| formula | space group | system | theory | remark | result |
|---|---|---|---|---|---|
| LaOF(100) [P4/nmm] covered by Al(100) [Fm3̄m], fit 3 | - | - | ML-r2SCAN+rVV10 | this method failed a lab check | W_sep 0.90 J m⁻² |
| BrCuH₆N₂ | C2/c | - | ML-r2SCAN+rVV10 | - | mh* 2.59 mₑ |
| Cl₇Cs₂Nb₃O₅ | C2/c | - | ML-r2SCAN+rVV10 | - | shear modulus 15.5 GPa |
| intermetallic Sc₈ZnCuNi₁₀ | P312 | - | ML-r²SCAN | - | plasma frequency 3.86 eV |
| PtCoO₂(0001) [R3̄m] on a MgB₉N(0001) [R3̄m] substrate | - | - | ML-r2SCAN+rVV10 with HSE06 band edges | this method failed a lab check | Schottky barrier to the conduction band 1.21 eV |
| GaP/In0.3125Al0.6875P on InP(001) | - | - | ML-HSE06+SOC | this method failed a lab check | VBO (GaP − In₀.₃₁₂₅Al₀.₆₈₇₅P) 0.50 eV |
| Cd₅S₄Se | R3m | P_S defect | ML-r2SCAN+rVV10 with HSE06 band edges | further charges may be stable | E(0/-) - E_VBM 0.52 eV |
| Al₂O₃-SiO₂-Y₂O₃ glass (molar ratio 39.4:54:6.6) | - | - | ML-r²SCAN | a learned potential made the glass | predicted band gap (tail states included) 4.48 eV |
| In₂Si₂O₇(110) [C2/m] covered by As(0001) [R3̄m] | - | - | ML-r2SCAN+rVV10 | this method failed a lab check | W_sep 0.42 J m⁻² |
| Y2ZnTiO6 | P21/c | (10-1) surface | ML-r²SCAN | - | specific surface energy 1.32 J m⁻² |
| potassium lithium neptunium telluride (K₃LiNp₂Te₆) | C2/m | - | ML-r2SCAN and r2SCAN+rVV10 | - | εs 12.5 |
| aluminum tungsten technetium oxide (Al₇W₈TcO₃₂) | Cm | - | ML-PBE0 | without LO-TO splitting | ω_max(Γ) 910 cm-1 |
| La₂SiO₅(100) [P2₁/c] covered by CaF₂(110) [Fm3̄m], fit 2 | - | - | ML-r2SCAN+rVV10 | this method failed a lab check | W_sep 1.18 J m⁻² |
| Ag(NH3)Br | P21/m | - | ML-r2SCAN+rVV10 | - | predicted energy band gap 2.56 eV |
| amorphous Si49Ti29Zr22 oxide | - | - | ML-r²SCAN | a learned potential made the glass | static dielectric constant 10.1 |
| Ta₂O₅-ZnO glass (molar ratio 58.7:41.3) | - | - | ML-r2SCAN+rVV10 | a learned potential made the glass | mass density (ρ) 7.40 g/cc |
| AlCInO | R3̄m | at 300 K | ML-r²SCAN | - | isotopically pure lattice thermal conductivity 18.8 W/m-K |
| RbKSiTe3 | P-1 | - | ML-r2SCAN+rVV10 | without LO-TO splitting | ω_max(Γ) 386 cm-1 |
| tin silicide (Sn₅Si₁₁) | Cm | Ag_Sn defect | ML-HSE06 | further charges may be stable | E(+/0) - E_VBM 0.01 eV |
| strontium tungsten oxide (Sr₃WO₆) | P1̄ | - | ML-r2SCAN+U | - | bulk modulus B0 110 GPa |
| Ga₆₆Ge₃₄ glass | - | - | ML-r2SCAN+rVV10 | a learned potential made the glass | energy of formation 0.17 eV atom⁻¹ |
| nickel iron tantalum oxide (Ni₂FeTaO₆) | R3 | - | ML-r2SCAN+U | without LO-TO splitting | ω_max(Γ) 770 cm-1 |
| scandium copper rhodium silicide (Sc₂Cu₂RhSi) | P6₃/mmc | (202̄1) facet | an ML model of the study of adsorption in HSE06+D4 (starting from r2SCAN's structures) | - | adsorption energy of hydrogen from HSE06 with the D4 dispersion correction -0.99 eV |
| As₃B₂GdMg₃O₁₅ | P6₃/m | - | ML-r²SCAN | - | predicted energy band gap 4.58 eV |
| nickel cobalt phosphide (NiCoP) | Pnma | (210) facet | ML-RPBE | - | DFT-RPBE adsorption energy E_ads of H -0.51 eV |
| strontium bismuth oxide (Sr₂Bi₂O₅) | P2₁/m | N_O defect | ML-r2SCAN with HSE06 band edges | further charges may be stable | E(0/-) - E_VBM 1.55 eV |
| RhAu5 | I4/mcm | (001) surface | an ML model of the study of adsorption in HSE06+D4 (starting from r2SCAN's structures) | - | adsorption energy of hydrogen from HSE06 with the D4 dispersion correction -0.08 eV |
| LaLu0.75Y0.25O3/KTaO3 on LaGaO3(001) | - | - | an ML model of a dielectric-dependent hybrid+SOC | this method failed a lab check | CBO (KTaO₃ − LaLu₀.₇₅Y₀.₂₅O₃) -3.26 eV |
| ZrCu₅ contact to SiGe(001) | - | - | ML-r2SCAN with HSE06 band edges | this method failed a lab check | Schottky barrier to the conduction band 0.44 eV |
| intermetallic Sr₄NiZn₃ | Pmm2 | (010) facet | ML-r²SCAN | - | specific surface energy 0.48 J m⁻² |
| MgAl2GeN4 | I-42m | - | ML-HSE06 with spin-orbit coupling where it matters, over all directions | - | electron effective mass 0.33 mₑ |
| Na2S2O7 | I-42m | - | ML-r²SCAN | - | electron effective mass 0.58 mₑ |